Sm3Mg2Al (#164) was studied in ML-r²SCAN, where its density of states at the Fermi energy equals 0.92 per eV per atom.